# Approximate values from a learned model for known or invented materials (not calculations)

ML-r²SCAN+rVV10 with HSE06 band edges gives Zn(0001) deposited on CaSe(100) (remark: this method failed a lab check) an n-type Schottky barrier of 1.10 eV.

ML-r²SCAN+rVV10 with HSE06 band edges gives YH2(111) deposited on hexagonal MoTe2(0001), fit 2 (remark: this method failed a lab check) an n-type Schottky barrier of 0.26 eV.

ML-r²SCAN+rVV10 with HSE06 band edges predicts that Ag(100) deposited on BaBiO3(111) (remark: this method failed a lab check) has an n-type Schottky barrier of -0.08 eV.

ML-r²SCAN+rVV10 with HSE06 band edges gives PtCoO2(01-12) deposited on MgPSe3(0001) (remark: this method failed a lab check) an n-type Schottky barrier of 1.15 eV.

ML-r²SCAN+rVV10 with HSE06 band edges gives Cu(111) deposited on Cu2HgSiSe4(010) (remark: this method failed a lab check) an n-type Schottky barrier of 0.07 eV.

ML-r²SCAN+rVV10 with HSE06 band edges gives Pnnm NiSb2(110) on P-6m2 InSe(0001) (remark: this method failed a lab check) an n-type Schottky barrier of 0.02 eV.

ML-r²SCAN+rVV10 with HSE06 band edges gives Pt3Ge2(001) deposited on AlGaAs2(100) [zincblende (110)] (remark: this method failed a lab check) an n-type Schottky barrier of 1.10 eV.

ML-r²SCAN+rVV10 with HSE06 band edges gives I4/mmm ZrH2(101) on Ibam SiSe2(010) (remark: this method failed a lab check) an n-type Schottky barrier of 0.50 eV.

ML-r²SCAN+rVV10 with HSE06 band edges predicts that Ccce AuSn4(010) on Fm-3m KH(110) (remark: this method failed a lab check) has an n-type Schottky barrier of 1.76 eV.

ML-r²SCAN+rVV10 with HSE06 band edges gives PdSb2(110) deposited on Sb2S3(101), fit 2 (remark: this method failed a lab check) an n-type Schottky barrier of 0.66 eV.

ML-r²SCAN+rVV10 with HSE06 band edges gives A15 W(100) deposited on Ge(111) (remark: this method failed a lab check) an n-type Schottky barrier of 0.59 eV.

ML-r²SCAN+rVV10 with HSE06 band edges gives I41md NbP(001) on R-3m RbLaO2(10-14), fit 2 (remark: this method failed a lab check) an n-type Schottky barrier of 0.79 eV.

ML-r²SCAN+rVV10 with HSE06 band edges gives Ta2C(10-10) deposited on MgF2(110) (remark: this method failed a lab check) an n-type Schottky barrier of 2.23 eV.

ML-r²SCAN+rVV10 with HSE06 band edges predicts that Fm-3m ZrB12(111) on R-3c AlF3(10-11) (remark: this method failed a lab check) has an n-type Schottky barrier of 3.64 eV.

ML-r²SCAN+rVV10 with HSE06 band edges gives rock-salt NbN(100) deposited on ZnSnSb2(101) (remark: this method failed a lab check) an n-type Schottky barrier of 0.47 eV.

ML-r²SCAN+rVV10 with HSE06 band edges gives Mg(0001) deposited on CoSb3(110) (remark: this method failed a lab check) an n-type Schottky barrier of 0.65 eV.

ML-r²SCAN+rVV10 with HSE06 band edges gives TaB2(10-12) deposited on monoclinic HfZrO4(001) [ferroelectric hafnia (100)] (remark: this method failed a lab check) an n-type Schottky barrier of 1.55 eV.

ML-r²SCAN+rVV10 with HSE06 band edges predicts that Pm-3m TbMg(110) on Immm Sr2PdO3(001) (remark: this method failed a lab check; 4f levels left out) has an n-type Schottky barrier of 0.41 eV.

ML-r²SCAN+rVV10 with HSE06 band edges predicts that NbP(001) deposited on OsAs2(101) (remark: this method failed a lab check) has an n-type Schottky barrier of 0.69 eV.

ML-r²SCAN+rVV10 with HSE06 band edges gives In(101) deposited on SeO2(100) (remark: this method failed a lab check) an n-type Schottky barrier of 1.37 eV.

ML-r²SCAN+rVV10 with HSE06 band edges predicts that Pm-3m TbMg(100) on R-3m RbErS2(0001) (remark: this method failed a lab check; 4f levels left out) has an n-type Schottky barrier of 2.85 eV.

ML-r²SCAN+rVV10 with HSE06 band edges predicts that Nb(110) deposited on GdGaO3(001) (remark: this method failed a lab check; 4f levels left out) has an n-type Schottky barrier of 1.79 eV.

ML-r²SCAN+rVV10 with HSE06 band edges predicts that SrSn(010) deposited on Ba2NF(10-14) (remark: this method failed a lab check) has an n-type Schottky barrier of 0.08 eV.

ML-r²SCAN+rVV10 with HSE06 band edges predicts that VN(100) deposited on NaI(100), fit 2 (remark: this method failed a lab check) has an n-type Schottky barrier of 1.89 eV.